Estimated by a model fitted to DFT

- pyrochlore Bi₂Ru₂O₇(100) on an orthorhombic Co₂Si(001) substrate: ML-r2SCAN+rVV10 work of separation per unit area 2.22 J m-2
- hexagonal Hf₅Ge₃(101̄0) on a cubic TiIr₃(110) substrate: ML-r2SCAN+rVV10 work of separation per unit area 5.65 J m-2
- cubic Mo₃Ga(111) on a monoclinic NbAs₂(101̄) substrate: ML-r2SCAN+rVV10 work of separation per unit area 3.04 J m-2
- hexagonal Nb₃S₄(112̄0) on a cubic KBr(100) substrate: ML-r2SCAN+rVV10 (remark: this method failed a lab check: work of separation) work of separation per unit area 0.23 J m-2
- hexagonal FeSn(101̄0) on a cubic CdTe(111)A substrate: ML-r2SCAN+rVV10 (remark: this method failed a lab check: work of separation) work of separation per unit area 0.77 J m-2
- fcc Cu(100) on a γ-Sr₂GeSe₄(010) substrate: ML-r2SCAN+rVV10 (remark: this method failed a lab check: work of separation) work of separation per unit area 0.94 J m-2
- monoclinic BiO₂(111̄) on a rhombohedral Ga₃PO₇(112̄0) substrate: ML-r2SCAN+rVV10 work of separation per unit area 1.55 J m-2
- CsCl-type HoHg(110) on a face-centered cubic Ag(100) substrate: ML-r2SCAN+rVV10 work of separation per unit area 2.06 J m-2
- Im-3m Ta(110) on Fm-3m RbI(110): ML-r2SCAN+rVV10 (remark: this method failed a lab check: work of separation) work of separation per unit area 0.53 J m-2
- fcc Pt(111) on a monoclinic Ta₂Se₃(101̄) substrate: ML-r2SCAN+rVV10 work of separation per unit area 1.51 J m-2
- P63/mmc Tl(10-10) on I4/mmm Bi2O2Se(112): ML-r2SCAN+rVV10 (remark: this method failed a lab check: work of separation) work of separation per unit area 0.81 J m-2
- hexagonal MoTe₂(0001) on a β-Zr₂N₂S(0001) substrate: ML-r2SCAN+rVV10 work of separation per unit area 0.6 J m-2
- hexagonal BaAg₅(101̄0) on a rhombohedral Ba₃W₂O₉(112̄0) substrate: ML-r2SCAN+rVV10 (remark: this method failed a lab check: work of separation) work of separation per unit area 1.23 J m-2
- tetragonal TeO₂(101) on an orthorhombic ScAlO₃(110) substrate: ML-r2SCAN+rVV10 work of separation per unit area 1.6 J m-2
- R-3m PtCoO2(0001) on R-3c GaF3(0001): ML-r2SCAN+rVV10 (remark: this method failed a lab check: work of separation) work of separation per unit area 2.43 J m-2
- Cmcm Pd3S(001) on I-4 Ni3P(100): ML-r2SCAN+rVV10 work of separation per unit area 2.92 J m-2
- P4/mmm PdHg(110) on P63/mmc Li3P(0001): ML-r2SCAN+rVV10 (remark: this method failed a lab check: work of separation) work of separation per unit area 0.92 J m-2
- Ag(001) on B-ended ScB2(0001) (aluminium diboride structure): ML-r2SCAN+rVV10 (remark: this method has passed no lab check, and failed one on pairs that react) interface separation energy 2.89 J m-2
- D88 Ti₅Si₃(101̄0) on a tetragonal ZrH₂(101) substrate: ML-r2SCAN+rVV10 work of separation per unit area 3.09 J m-2
- trigonal Ti₂O(011̄1) on a hexagonal K₃As(0001) substrate: ML-r2SCAN+rVV10 (remark: this method failed a lab check: work of separation) work of separation per unit area 0.78 J m-2
- hexagonal FeSn(101̄0) on a TiO₂(101) (I4₁/amd) substrate: ML-r2SCAN+rVV10 (remark: this method failed a lab check: work of separation) work of separation per unit area 0.62 J m-2
- Os(0001) on Ti-ended Ti3AlC2(0001) (312 MAX structure): ML-r2SCAN+rVV10 (remark: this method has passed no lab check, and failed one on pairs that react) interface separation energy 5.66 J m-2
- trigonal Ta₂C(0001) on a bcc Ra(100) substrate: ML-r2SCAN+rVV10 work of separation per unit area 1.4 J m-2
- orthorhombic YGe(001) on a cubic SrTl(110) substrate: ML-r2SCAN+rVV10 work of separation per unit area 1.24 J m-2
- tetragonal HfSiS(001) on an orthorhombic Bi₂GeO₅(100) substrate: ML-r2SCAN+rVV10 (remark: this method failed a lab check: work of separation) work of separation per unit area 0.74 J m-2
- CsCl-type NdCd(111) on a trigonal HfS₂(0001) substrate: ML-r2SCAN+rVV10 (remark: this method failed a lab check: work of separation) work of separation per unit area 1.58 J m-2
- P63/mmc Cd(0001) on R-3m GaGeTe(0001): ML-r2SCAN+rVV10 (remark: this method failed a lab check: work of separation) work of separation per unit area 0.35 J m-2
- hexagonal Re(101̄1) on a kagome CoSn(101̄0) substrate: ML-r2SCAN+rVV10 work of separation per unit area 4.39 J m-2
- rhombohedral RbSmO₂(101̄4) on a cubic LiBr(110) substrate: ML-r2SCAN+rVV10 work of separation per unit area 0.59 J m-2
- rhombohedral InF₃(0001) on a tetragonal ZrO₂(100) substrate: ML-r2SCAN+rVV10 work of separation per unit area 1.33 J m-2
- cubic MgAg(110) on a tetragonal CuMnAs(100) substrate: ML-r2SCAN+rVV10 work of separation per unit area 1.8 J m-2
- hexagonal La(0001) on a trigonal Ag₂BaS₂(0001) substrate: ML-r2SCAN+rVV10 (remark: this method failed a lab check: work of separation) work of separation per unit area 1.87 J m-2